# Learned estimates of DFT results for possibly hypothetical materials

When C2H3K2O5P [P21/c] is calculated with ML-HSE06 hybrid DFT, the predicted band gap is 6.8 eV.
We ran ML-HSE06 hybrid DFT on NaLiScZrO3N [Pmma] and found that its predicted band gap is 3.2 eV.